ML estimates for possibly hypothetical materials (not first-principles results):

ML-r2SCAN+rVV10, quasi-harmonic to first order run on BiPtInO6 (#102) finished: mean linear thermal expansion at 300 K by r2SCAN = 4.2 10⁻⁶/K
ML-hybrid DFT (HSE06) run on ordered InTe0.5S0.5 (#156) finished: estimated band gap = 0.92 eV
ML-DFT (LDA) run on URh3B (Pm-3m) finished: bulk modulus = 245 GPa
ML-r2SCAN+rVV10 run on cubic NaF(100) on body-centered cubic W(110), coincidence cell 4 (remark: this method failed a lab check) finished: work of separation = 0.58 J/m²
ML-r2SCAN+rVV10 run on ordered CdGe0.5Si0.5P2 (#82) finished: mean lattice thermal conductivity with one isotope of each element at 300 K by the Boltzmann equation in r2SCAN = 13.2 W/(m K)
ML-DFT (r2SCAN) run on amorphous Al0.59Si0.21La0.2Ox (remark: a learned potential made the glass) finished: formation energy = -3.23 eV/atom
ML-hybrid DFT (HSE06) run on BiRhS (P213), Fe on S's site (remark: further charges may be stable) finished: transition level above valence band (0/-1) = 0.45 eV
ML-DFT (r2SCAN) run on ZnSb2H2F14 (#62) finished: mean electron effective mass = 0.79 m_e
ML-r2SCAN+rVV10 run on Ag2In2O3Se (#5) finished: mean lattice thermal conductivity with one isotope of each element at 300 K by the Boltzmann equation in r2SCAN = 0.70 W/(m K)
ML-r2SCAN+rVV10 run on K4GeSe4 (#160), neutral Va(K), K-rich finished: formation energy = 3.34 eV
ML-DFT (r2SCAN) run on ZrSiSb (#129) finished: bulk modulus = 113 GPa
ML-r2SCAN with HSE06 band edges run on OsO2/GaP(001) metal-semiconductor junction (remark: this method failed a lab check) finished: electron barrier = 1.19 eV